Estimated by a model fitted to DFT

ML-estimated HSE06 predicts that the P_Hf-Sc_Hf pair in monoclinic HfO2 (P21/c) has a pair binding energy at total charge 0 of 0.44 eV.
ML-HSE06 gives the Sn_Si substitutional defect paired with one P atom in place of a host Si atom at nearest-neighbour distance in 3C-SiC (F-43m) a binding energy (positive if they attract) (P_Si(+1) + Sn_Si(0) → P_Si–Sn_Si(+1)) of 0.02 eV.